Ba2(BO3)I in P-3m1
functional: ML-PBEsol+U
low-frequency dielectric constant: 9.1

rhombohedral Ta2W5 in R-3m
functional: ML-r2SCAN
electrical resistivity at 300 K: 4.52 micro-ohm cm

Ti4P3 contact on diamond(111)
functional: ML-r²SCAN with HSE06 band edges
remark: this method failed a lab check
n-SBH: 4.06 eV

amorphous Si42Al30Ti28 oxide
functional: an ML model of a learned potential
density: 2.75 g/cc

R-3m KLuS2(0001) on Fddd TiSi2(001)
functional: ML-r²SCAN+rVV10
remark: this method failed a lab check
interfacial work of separation: 0.29 J m-2

Mg(0001) on Cu3TaS4(110), lattice match 2
functional: ML-r²SCAN+rVV10
remark: this method failed a lab check
interfacial work of separation: 0.91 J m-2

orthorhombic Zr6Sc3V16N18 in Pmm2
functional: ML-r2SCAN
plasma energy: 2.35 eV

orthorhombic Sr3CaO4 in Cmmm, N-on-O substitution
functional: ML-HSE06
remark: further charges may be stable
transition level ε(-1/0) measured from the VBM: 2.49 eV